Surrogate-model predictions

α-Al2O3, 1NN complex of substitutional Re on the Al site with the Ga_Al substitutional defect | ML-estimated HSE06 | binding energy (positive if they attract) (between neutral defects) 0.06 eV
rutile SnO2, Hf on Sn's site next to N on O's site | ML-predicted HSE06 | binding energy, neutral complex from neutral partners -0.2 eV
zinc-blende SiGe (space group F-43m), substitutional Cu on the Si sublattice paired with the Ge vacancy, an ordered alloy | ML-predicted HSE06 | binding energy (positive if they attract) (Cu_Si(-1) + v_Ge(-1) → Cu_Si–v_Ge(-2)) 1.56 eV
4H-SiC, nearest-neighbor pair of a Si_C substitution and an Ag_Si substitution | ML-predicted HSE06 | binding energy of the +3 complex 2.64 eV
α-quartz GeO2, single Hf atom replacing Ge directly beside one Ti atom in place of a host Ge atom | ML-predicted HSE06 | pair binding energy (Hf_Ge(0) + Ti_Ge(+1) → Hf_Ge–Ti_Ge(+1)) 0.39 eV
diamond cubic Si (space group Fd-3m), complex of the Cr interstitial and the H interstitial at nearest-neighbour separation | estimated HSE06 | energy released by the reaction Cr_i(+1) + H_i(-1) → Cr_i–H_i(0) 1.61 eV
HfZrO4 (space group Pc), nearest-neighbor pair of substitutional W on the Hf sublattice and an In_Zr substitution, an ordered alloy | ML-HSE06 | binding energy (positive if they attract) (In_Zr(-1) + W_Hf(+2) → In_Zr–W_Hf(+1)) 0.51 eV
cuprite (Cu2O), C on O's site next to interstitial Cu | surrogate HSE06 | binding energy of the complex formed via C_O(0) + Cu_i(+1) → C_O–Cu_i(+1) 0.76 eV
cubic BN, In_B substitution next to Sr in place of one B atom | surrogate HSE06 | binding energy of the complex formed via In_B(+1) + Sr_B(+1) → In_B–Sr_B(+2) 0.62 eV
MgO (space group Fm-3m), Be on Mg's site next to La on Mg's site | ML-estimated HSE06 | neutral-state association energy 1.11 eV
zinc-blende CdTe (space group F-43m), arsenic on the tellurium site next to beryllium substituting for cadmium | estimated HSE06 | binding energy (positive if they attract) (between neutral defects) 0.06 eV
β-Ga2O3, Mn at an interstitial site in the first coordination shell of F at a site normally held by O | ML-predicted HSE06 | binding energy (positive if they attract) (F_O(+1) + Mn_i(+3) → F_O–Mn_i(+4)) -1.16 eV
wurtzite GaN, Fe in place of one Ga atom paired with substitutional Se on the N sublattice | ML-estimated HSE06 | binding energy (attraction positive) for Fe_Ga(-1) + Se_N(+1) → Fe_Ga–Se_N(0) 0.94 eV
wurtzite AlN, Ta atom occupying an Al site beside a Si_Al substitution | surrogate HSE06 | binding energy (positive if they attract) (Si_Al(+1) + Ta_Al(0) → Si_Al–Ta_Al(+1)) 0.21 eV
α-quartz SiO2, vacancy of O next to interstitial K | ML-estimated HSE06 | neutral binding energy 1.57 eV
baddeleyite-type HfO2, La on Hf's site next to Li on Hf's site | ML-HSE06 | binding energy (Fermi level at mid-gap) -0.22 eV
bixbyite In2O3 (space group Ia-3), complex of substitutional Be on the In sublattice and Na substituting for In | ML-predicted HSE06 | binding energy (positive if they attract) (Be_In(+1) + Na_In(0) → Be_In–Na_In(+1)) 1.5 eV
wurtzite BeO, complex of boron in place of one beryllium atom and interstitial carbon | surrogate HSE06 | Fermi-level-dependent binding energy at the conduction band's bottom -1.51 eV
HfSiO4 (space group I41/amd), Al_Hf-Fe_Hf complex | ML-estimated HSE06 | complex binding energy with E_F at the valence band's top -0.23 eV
orthorhombic Si2N2O, nearest-neighbour configuration of C occupying one N site and I on the N sublattice | ML-HSE06 | binding energy in the neutral charge state 1.65 eV
zinc-blende GaSb (space group F-43m), Se at a Sb site next to an extra, interstitial H atom | surrogate HSE06 | pair binding energy for a Fermi level at the valence band's top 0.02 eV
zinc-blende GaAs (space group F-43m), substitutional Ga on the As site in the first coordination shell of Li at a site normally held by Ga | ML-predicted HSE06 | defect-pair binding energy for Ga_As(0) + Li_Ga(-2) → Ga_As–Li_Ga(-2) 0.52 eV
zinc-blende GaP (space group F-43m), Al on the Ga site paired with Ta at a Ga site | ML-estimated HSE06 | pair binding energy (Al_Ga(0) + Ta_Ga(-1) → Al_Ga–Ta_Ga(-1)) 0.05 eV
2H-WSe2, Ca on W's site next to O on Se's site | ML-estimated HSE06 | charge-neutral pair binding energy 1.1 eV
2H-MoS2, first-neighbour pair formed by substitutional O on the S site and substitutional Al on the Mo site | estimated HSE06 | binding energy for Al_Mo(-3) + O_S(0) → Al_Mo–O_S(-3) 0.26 eV
rutile TiO2 (space group P42/mnm), N occupying one O site adjacent to a single Ga atom replacing Ti | ML-estimated HSE06 | binding energy of the complex formed via Ga_Ti(-1) + N_O(+4) → Ga_Ti–N_O(+3) 0.7 eV
C (space group Fd-3m), complex of substitutional Co on the C sublattice and substitutional N on the C sublattice | ML-HSE06 | binding energy of the neutral pair 3.8 eV
CuAu-I ordered InGaAs2, one Li atom in an interstitial position as a nearest neighbour of Mn at an interstitial site, an ordered alloy | ML-predicted HSE06 | binding energy (positive if they attract) (Li_i(+1) + Mn_i(0) → Li_i–Mn_i(+1)) 0.2 eV
ZrSiO4 (space group I41/amd), B replacing a Si atom next to I replacing an O atom | ML-estimated HSE06 | binding energy for B_Si(0) + I_O(+1) → B_Si–I_O(+1) 2.05 eV
monoclinic ZrO2, Sr substituting for Zr next to W in place of one Zr atom | ML-HSE06 | binding energy (attraction positive) for Sr_Zr(-2) + W_Zr(-1) → Sr_Zr–W_Zr(-3) -0.23 eV
rhombohedral LaAlO3 (space group R-3c), P_Al-V_Al complex | estimated HSE06 | binding energy (positive if they attract) (between neutral defects) 7.39 eV
cubic Y2O3 (space group Ia-3), Cl interstitial beside Sr on the Y site | estimated HSE06 | binding energy of the -2 complex 0.08 eV